formula & symmetry & system & theory & remark & result \\
\hline
LaMgSiPS6 & R3 & (4-1-32) surface, from the bulk band edges & ML-hybrid DFT (HSE06) & - & ionization potential (IP) 6.59 eV \\
Ru$_8$Zn$_4$Y$_3$ & P$\bar{3}$ & - & ML-DFT-PBEsol & - & electron-phonon resistivity at 300 K 105 μΩ·cm \\
amorphous SiO2/HfO2 with an oxide layer of 75% Cs and 25% Y & - & - & ML-DFT (r2SCAN) & a learned potential made the glass; this method failed a lab check; the HfO2 is largely crystalline & shift in threshold voltage -1.790 V \\
1L platinum disulfide/aluminum(110) & - & - & ML-r²SCAN+rVV10 & - & unrelaxed work of adhesion 1.01 J/m^2 \\
Al$_{0.73}$Si$_{0.27}$O$_x$N$_y$ glass (N/(N+O) = 0.55) & - & - & ML-r²SCAN with HSE06's shift & a learned potential made the glass; this method failed a lab check & estimated Tauc gap 4.59 eV \\
Fr$_2$SrAg$_2$Pd$_2$PbF$_{12}$ & P$\bar{1}$ & - & ML-r²SCAN+U & - & effective mass of holes 5.0 m₀ \\
KMg$_2$HP$_2$O$_8$ & P$\bar{1}$ & Ru$_\text{Mg}$ defect, at the chemical potential limit most favorable to the defect & ML-r²SCAN with HSE06 band edges & further charges may be stable & defect formation enthalpy with the Fermi energy at midgap 2.24 eV \\
CuCd2GaSe4 & I-42m & Cu on Cd's site, in the growth that favours it most & ML-r²SCAN with HSE06 band edges & further charges may be stable & defect formation enthalpy with the Fermi energy at midgap 0.25 eV \\